Task: estimate the ML-DFT (r2SCAN) result for HfTa2O7 (C2/m).
Answer: clamped-ion dielectric permittivity ε(∞) 4.48

Task: estimate the ML-DFT (r2SCAN) result for Pt2Co2O7 (C2/c) (at 300 K).
Answer: lattice thermal conductivity κ_pure of isotopically pure material 14.5 W m⁻¹ K⁻¹

Task: estimate the ML-hybrid DFT (HSE06) result for a (011) slab of Ta3SbO10 (P2/c) (from the bulk band edges).
Answer: ionization potential (IP) 8.89 eV

Task: estimate the ML-hybrid DFT (HSE06) result for substitutional Te on the F site in sodium aluminum fluoride (Na3AlF6) (Pna2_1) (remark: further charges may be stable).
Answer: trap level E_t − E_v (0/-1) 5.39 eV

Task: estimate the ML-DFT (r2SCAN) result for Ti12V8In2Ge3N15 (P-43m) (remark: without LO-TO splitting).
Answer: maximum zone-center phonon frequency (no LO-TO splitting) 665 cm⁻¹

Q: What does ML-DFT (r2SCAN) give for Zn and Ru on each other's sites in Zn2Ru2O7 (Fd-3m) (charge: 0)?
A: The swap energy ΔE_swap for two nearby atoms is 1.31 eV.

Q: What does an ML model of the study of adsorption in HSE06 (starting from r2SCAN's structures) give for a (100) slab of niobium monoxide (NbO) (Pm-3m)?
A: The E_ads(H) from HSE06 is -0.75 eV.

Task: estimate the ML-r2SCAN+U result for ScCrGeO5 (Cm).
Answer: effective mass of electrons 2.06 mₑ

Q: What does ML-r2SCAN+U+rVV10 give for GeVF8 (Pmna)?
A: The formation enthalpy is -2.78 eV/atom.

Q: What does ML-DFT (r2SCAN) give for a (11-1) slab of Y5Mg2 (C2/c)?
A: The vacuum work function is 3.19 eV.

Q: What does ML-DFT (r2SCAN) give for crystalline Ta3VN4 in contact with HfSiO4 (remark: a learned potential made the glass)?
A: The unrelaxed work of adhesion is 0.75 J m-2.

Q: What does ML-hybrid DFT (HSE06) give for KAgMnBr4 (P2_1/m)?
A: The predicted E_g is 3.82 eV.

Q: What does ML-B3LYP give for Ti4MnPb3O15 (P2_1/c)?
A: The clamped-ion dielectric permittivity ε(∞) is 6.15.

Task: estimate the ML-r2SCAN+rVV10 result for P4/mmm TiAl(001) on Pnma GeSe(100), fit 2 (remark: this method failed a lab check).
Answer: ideal work of separation (W_sep) 3.05 J m-2

Task: estimate the ML-DFT (r2SCAN) result for CuScHf2N4 (P-3m1) (temperature: 300).
Answer: lattice contribution to the thermal conductivity at 300 K (directional average, single isotope per element, r2SCAN + BTE) 12.2 W m⁻¹ K⁻¹

Task: estimate the ML-hybrid DFT (HSE06) result for Sr2CaTi3O9 (Pm).
Answer: predicted E_g 3.60 eV

Task: estimate the ML-DFT (r2SCAN) result for amorphous SiO2/HfO2 with an oxide layer of 50% Be and 50% P, at 3.6×10¹⁴ cations/cm² (remark: a learned potential made the glass; this method failed a lab check; the HfO2 is largely crystalline).
Answer: change in threshold voltage -0.133 V

Q: What does ML-DFT (r2SCAN) give for Al10Si2O19 (Cmc2_1)?
A: The bulk modulus K is 155 GPa.

Task: estimate the ML-DFT (r2SCAN) result for KCu3WS4 (P1).
Answer: effective mass of electrons 1.85 mₑ

Q: What does ML-r2SCAN+rVV10 with HSE06 band edges give for face-centered cubic Ag(111)/spinel ZnRh2O4(111) (remark: this method failed a lab check)?
A: The n-type SBH is 1.60 eV.

Task: estimate the ML-DFT (r2SCAN) result for amorphous SiO2/HfO2 with an oxide layer of 50% Pm and 50% Zr, at 10.9×10¹⁴ cations/cm² (remark: a learned potential made the glass; this method failed a lab check; the HfO2 is largely crystalline).
Answer: change in threshold voltage -0.329 V

Task: estimate the ML-HSE06+SOC result for the In0.5Al0.125Ga0.375P–MgTe heterointerface, (110) orientation, at the in-plane lattice constant of InP (remark: this method failed a lab check).
Answer: ΔE_v (In0.5Al0.125Ga0.375P relative to MgTe) 0.11 eV

Task: estimate the ML-r2SCAN with HSE06 band edges result for substitutional Nb on the Ti site in SrTiSiO5 (C2/c) (remark: further charges may be stable).
Answer: trap level E_t − E_v (+1/0) 3.74 eV

Q: What does ML-r2SCAN and r2SCAN+rVV10 give for CsAs (P2_12_12_1)?
A: The total (electronic + ionic) dielectric constant is 10.2.

Q: What does ML-hybrid DFT (HSE06) give for NiPdSn2 (P21/m)?
A: The predicted E_g is 0.00 eV.

Task: estimate the ML-DFT (r2SCAN) result for Hf2CoRhSb2 (Pm).
Answer: m_h 0.76 mₑ

Task: estimate the ML-r2SCAN+rVV10 result for amorphous Sb22Ga39Te39 (remark: a learned potential made the glass).
Answer: density ρ 5.59 g cm⁻³

Task: estimate the ML-RPBE result for a (0001) slab of Ti2CN (R-3m).
Answer: H adsorption energy (RPBE) -0.80 eV

Q: What does ML-r2SCAN with HSE06 band edges give for Gd on the Ca site in CaGd4O7 (C2/m) (remark: further charges may be stable)?
A: The trap level E_t − E_v (0/-1) is 4.74 eV.

Task: estimate the ML-DFT (r2SCAN) result for ZrGeAs (P4/nmm).
Answer: bulk modulus K 116 GPa

Task: estimate the ML-r2SCAN+rVV10 with HSE06 band edges result for hexagonal Ti(0001)/trigonal MgAl2C2(0001) (remark: this method failed a lab check).
Answer: n-type SBH 1.23 eV

Task: estimate the ML-r2SCAN+rVV10 result for the (010) surface of P2SeO6 (P21212).
Answer: ionization potential (IP) 8.79 eV